ML estimates (not first-principles results).

Pd2SiTi (space group C222, orthorhombic)
functional: ML-DFT (r2SCAN)
formation energy: -0.66 eV per atom

Al2O6VZn (space group C2/c, monoclinic)
functional: ML-r2SCAN+U
formation energy: -2.71 eV per atom

Te24Ti13(110) surface (space group P-1, triclinic)
functional: ML-DFT (r2SCAN)
adsorption energy of H by r2SCAN: -0.22 eV

Ga4MgV (space group P4_2/nnm, tetragonal)
functional: ML-DFT (r2SCAN)
plasma frequency: 3.76 eV

AgScSe2(0001) [P-3m1] grown on CaGa2As2(10-14) [R-3m]
functional: ML-r2SCAN+rVV10
remark: this method failed a lab check
work of separation: 1.06 J/m²

MgS4Sm2 (space group Fd-3m, cubic), temp. 300 K
functional: ML-DFT (r2SCAN)
isotopically pure lattice thermal conductivity: 6.0 W/(m K)

Al with Nb in solid solution (400 K)
functional: ML-DFT (r2SCAN)
free energy of segregation to grain boundaries: -0.39 eV

Bi2InSe2 (space group R-3m, rhombohedral)
functional: ML-rev-vdW-DF2
predicted band gap: 0.00 eV

AlGa2Ag6B3Te12 (space group I-4)
functional: ML-DFT (r2SCAN)
electronic permittivity by r2SCAN: 9.6

Au2Bi2C8Ru (space group P1, triclinic), carbon vacancy hopping, path: the easiest
functional: ML-r2SCAN on a learned potential's paths
migration barrier: 1.54 eV

CaCl5LiRb2 (space group Cmc2_1, orthorhombic)
functional: ML-r2SCAN+rVV10
hole mass: 6.2 m_e

Er6Li2Os3Pt6Si (space group Fm-3m, cubic)
functional: ML-DFT (r2SCAN)
plasma frequency: 2.51 eV

Sr9Nd4B2N12 (space group P-31m)
functional: ML-DFT (r2SCAN)
electronic permittivity by r2SCAN: 6.37

Co3Fe3Ga4Tl2 (space group F-43m, cubic)
functional: ML-r2SCAN, quasi-harmonic to first order
mean linear thermal expansion at 300 K by r2SCAN: 18.6 10⁻⁶/K

P14Si8Sr3 (space group P2_1/c, monoclinic)
functional: ML-hybrid DFT (HSE06)
predicted band gap: 1.55 eV

C4Ca3 (space group P4/mnc, tetragonal), calcium vacancy hopping, path: the easiest
functional: ML-r2SCAN on a learned potential's paths
migration barrier: 0.88 eV

BL CrIrSe4
functional: ML-r2SCAN+rVV10
remark: this method failed a lab check
work of separation: 0.454 J/m²

AuCu4Sc (space group F-43m, cubic)
functional: ML-DFT (r2SCAN)
formation energy: -0.33 eV per atom

ErMg(110) [Pm-3m] contact to boron nitride (110) [F-43m]
functional: ML-r2SCAN+rVV10 with HSE06 band edges
remark: this method failed a lab check; 4f levels left out
electron barrier: 2.82 eV

junction between In0.3125Ga0.6875As0.125Sb0.875 and CdS1−xTex (x = 0.25) (substrate: GaP(110))
functional: ML-HSE06+SOC
remark: this method failed a lab check
electron barrier from the first layer into the second: -0.19 eV

La2MgMoF6 (space group P-1)
functional: ML-hybrid DFT (HSE06)
predicted band gap: 2.00 eV

Pnma Sr2Sn(100) on P63/mmc MoTe2(0001)
functional: ML-r2SCAN+rVV10 with HSE06 band edges
valence offset (film less substrate): 1.00 eV

iron platinum (001) [P4/mmm] grown on zinc monoarsenide (100) [Pbca]
functional: ML-r2SCAN+rVV10
remark: this method failed a lab check
work of separation: 2.60 J/m²

MgZn12GaPd3Pt3 (space group Amm2)
functional: ML-DFT (r2SCAN)
formation energy: -0.43 eV per atom

I4/m Zr5Te4(110) on P63/mmc MnTe(10-10), fit 3
functional: ML-r2SCAN+rVV10 with HSE06 band edges
remark: this method failed a lab check
electron barrier: 0.33 eV

C4H12Cr2F4N2O4 (space group C2/c, monoclinic)
functional: ML-r2SCAN+rVV10
formation energy: -1.11 eV per atom

interface between crystalline Nb3ZrN4 and a-ZrO2, interfacial oxygen 2 nm⁻²
functional: ML-DFT (r2SCAN)
remark: a learned potential made the glass; this method failed a lab check
effective work function: 4.10 eV

amorphous SiO2/HfO2 gate stack with AgO_x dipole layer
functional: ML-DFT (r2SCAN)
remark: a learned potential made the glass; this method failed a lab check; the HfO2 is largely crystalline
threshold shift: -0.945 V

Be2GaN4P (space group I-4, tetragonal)
functional: ML-DFT (r2SCAN)
hole mass: 1.05 m_e

Eu2GdO6Sc (space group C2/m, monoclinic)
functional: ML-DFT (r2SCAN)
predicted band gap: 0.24 eV

ordered ZnTe0.75S0.25 (space group R3m, rhombohedral), sulfur-on-tellurium antisite (S_Te)
functional: ML-r2SCAN+rVV10 with HSE06 band edges
remark: further charges may be stable
transition level above valence band (+1/0): 0.01 eV

Cu6Li5(001) surface (space group Immm, orthorhombic)
functional: ML-DFT (r2SCAN)
work function: 2.98 eV